None of the values below was calculated or measured; each is a machine-learned estimate of what the named method would yield. Some random noise has been added.

This section concerns Sr-ended SrSnO3(010) (orthorhombic perovskite structure) covered first with a sheet density of 3.1e14 O atoms per cm² and then with Pd(001) (remark: this method failed a lab check: a work of adhesion's change between two substrates), whose relaxed separation work in ML-estimated r2SCAN+rVV10 is 1.1 J/m2.
[ML-estimated r2SCAN] The segregation energy for the Fe interstitial at the boundary between Si(110) and a film of HfGe2 (C49) (remark: an idealized interface) is -1.85 eV.
For the Bi_O substitutional defect and substitutional In on the Ti site in adjacent positions in the TiO2 (P42/mnm) lattice, the pair dissociation energy (energy needed to split the neutral pair into isolated neutral defects) at the ML-estimated HSE06 level of theory is about 2.46 eV.
With the ML-estimated r2SCAN+rVV10 functional, the relaxed work of separation (impurity left on the energetically preferred surface) for β-silicon nitride-type Si3N4(10-10) covered first with B at a dose of 5.7e14 cm^-2 and then with Al(111) (remark: this method failed its lab check) works out to 2.9 J/m².
Q: What is the ML-estimated r2SCAN+rVV10 work of separation (relaxed, with the impurity staying on whichever surface gives the lower energy) for the NiAl(110)/LaAlO3(10-10) (rhombohedral perovskite structure) stack with 0.17 ML of N between the layers (remark: this method failed a lab check: a work of adhesion's change between two substrates)? A: 1.3 J/m².
